These calculated values have been blurred a little, so none is exact.

The value we adopt for the approximate LDA (VASP, on a learned potential's structure, mesh ang: 32) segregation energy per defect of form II of the copper Σ = 19 (331) grain boundary with oxygen occupying interstice 1 is -0.90 eV.
For the segregation energy per defect for a Σ17(223) grain boundary in Ir with H in hole 2 and C in hole 3 and N for its roomy atom and P for its tight atom, the approximate LDA (VASP, on a learned potential's structure, mesh ang: 21) value is about -1.1 eV.
When an interstitial Cu atom at the Si$_{0.5}$Ge$_{0.5}$-on-Si(111) interface (0.65×10¹⁴ per cm²) (remark: another sort of site lies lower; the alloy is an ordered stand-in) is treated with approximate r²SCAN, the energy of segregation from the silicon interior to the interface is 0.02 eV.
Applied to S substituting for As or P at the In$_{0.5}$Al$_{0.5}$As/InP(001) interface (1.43×10¹⁴ per cm²), approximate HSE06 gives the segregation energy from bulk In$_{0.5}$Al$_{0.5}$As as -0.11 eV.
The approximate HSE06 functional places the pairing energy (neutral defects, energy released on pairing) for a vacancy–silicon defect pair ($\mathrm{V_{Al}}$–$\mathrm{Si_{Al}}$) in rhombohedral lanthanum aluminum oxide (R-3c) (remark: the host may rearrange around Si_Al–v_Al(0)) at 4.5 eV.
Method: approximate r2SCAN (Ansatz, unrelaxed); property: electron Schottky barrier shift Δφ$_{Bn}$; structure: In substituting for Si in atomic layer 1 of the interface between amorphous Ti$_{0.50}$Si$_{0.50}$ and Si (site 1, coordinated by 3 Ti and 3 Si, sample 11); value: 0.02 eV.
Approximate HSE06 | phosphorus interstitial migration in θ-aluminium oxide (C2/m, q = +5) (remark: r2SCAN's barrier changed by +0.41 eV from the smaller supercell to the larger, so it may not be converged in the cell's size; In r2SCAN a form with the displaced host atom further from the guest, or the host further rearranged, lies up to 0.6 eV below the lowest compact form) | migration energy along [0 1 0] | about 2.36 eV
Within approximate r²SCAN, the formation energy of a vacancy for $\mathrm{V_{Ag}}$-mediated $\mathrm{Ni_{Ag}}$ diffusion in fcc elemental silver (Fm-3m) comes to about 1.5 eV.
